Estimates from a network trained on simulations for known or invented materials (not calculations)

We ran ML-r²SCAN+rVV10 on Cu(111) on LaGaO3(010) (orthorhombic perovskite structure) (remark: this method failed a lab check) and found that its work of separation W_sep is 1.93 J m-2.
We ran ML-r²SCAN+rVV10 on Pt(001) on top of N-terminated Ti3AlN(111) (antiperovskite structure) (remark: this method failed a lab check) and found that its work of separation W_sep is 4.97 J m-2.
We ran ML-r²SCAN+rVV10 on Ta(110) on top of SrF2(110) (fluorite structure) (remark: this method failed a lab check) and found that its work of separation W_sep is 0.72 J m-2.
We ran ML-r²SCAN+rVV10 on Ru(0001) on top of BaSO4(100) (baryte structure) (remark: this method failed a lab check) and found that its work of separation W_sep is 0.67 J m-2.
We ran ML-r²SCAN+rVV10 on Ag(001) on top of W2C(111) (ζ-Fe2N structure) (remark: this method failed a lab check) and found that its work of separation W_sep is 2.46 J m-2.
We ran ML-r²SCAN+rVV10 on Ag(111) on top of Ca-terminated CaZrO3(010) (orthorhombic perovskite structure) (remark: this method failed a lab check) and found that its work of separation W_sep is 0.78 J m-2.
When W(110) on top of V-terminated VB2(0001) (aluminium diboride structure) is calculated with ML-r²SCAN+rVV10 (remark: this method failed a lab check), the work of separation W_sep is 6.18 J m-2.
When Sn(100) on top of Mo2C(110) (ζ-Fe2N structure) is calculated with ML-r²SCAN+rVV10 (remark: this method failed a lab check), the work of separation W_sep is 2.80 J m-2.
When Cd(0001) on top of TaC(110) (rock salt structure) is calculated with ML-r²SCAN+rVV10 (remark: this method failed a lab check), the work of separation W_sep is 2.26 J m-2.
When Sr(001) on top of TiSi-terminated Ti5Si3(0001) (Mn5Si3 structure) is calculated with ML-r²SCAN+rVV10 (remark: this method failed a lab check), the work of separation W_sep is 1.56 J m-2.
We ran ML-r²SCAN+rVV10 on Ir(111) on top of TeO2(100) (paratellurite structure) (remark: this method failed a lab check) and found that its work of separation W_sep is 0.90 J m-2.
When Co(0001) on Ta-ended Ta2N(10−11) (ε-Fe2N structure) is calculated with ML-r²SCAN+rVV10 (remark: this method failed a lab check), the work of separation W_sep is 4.69 J m-2.